Values estimated by a neural network for possibly hypothetical materials (not first-principles results)

CuAgAuSnTe4 [No. 82] by ML-r2SCAN+rVV10 => formation energy -0.1 eV per atom
MgRh2In [No. 225] by ML-DFT (r2SCAN) => formation energy -0.6 eV per atom
Ag2Zn3O4 [No. 164] by ML-DFT (r2SCAN) => formation energy -1.0 eV per atom
Pr12Co3Si9P22 [Fmm2] by ML-r2SCAN+rVV10 => formation energy -1.0 eV per atom
Cd3Au3Bi2 [No. 1] by ML-r2SCAN+rVV10 => formation energy -0.1 eV per atom
Pd8Si [P-31m] by ML-DFT (r2SCAN) => formation energy -0.2 eV per atom
WZn3 [No. 59] by ML-DFT (r2SCAN) => formation energy 0.1 eV per atom
CeTiSn2O6 [No. 148] by ML-DFT (r2SCAN) => formation energy -2.6 eV per atom
Y4W4S9O9 [Cmc21] by ML-hybrid DFT (HSE06) => formation energy -2.1 eV per atom
Ga2Ta2O5 [No. 141] by ML-DFT (r2SCAN) => formation energy -2.1 eV per atom
Li5SbS4Cl2 [No. 38] by ML-r2SCAN+D4 => formation energy -1.3 eV per atom
Cs2SrSnCl6 [No. 5] by ML-r2SCAN+rVV10 => formation energy -2.2 eV per atom